Estimated by a model fitted to DFT

Within ML-predicted HSE06, Mg on Ca's site next to Ti on Ca's site in CaF2 (Fm-3m) is found to have a binding energy of the pair in charge state -1 of 0.26 eV.

Within ML-predicted HSE06, the 1NN complex of the C interstitial with the H_i defect in rock-salt MgO (remark: shallow levels aren't counted) is found to have a transition level above valence band (+5/+3) of 1.03 eV.